Calculated results with some random noise added

With approximate hybrid DFT (HSE06), we obtain for the Sc_Hf–V_O complex in ferroelectric orthorhombic hafnium oxide a (+2/+1) charge transition level above the VBM of 0.52 eV.